Approximate values from a learned model for materials that may not exist.

We ran ML-r²SCAN on amorphous 87SiO2·13Sc2O3 (remark: a learned potential made the glass) and found that its form. energy is -3.06 eV per atom.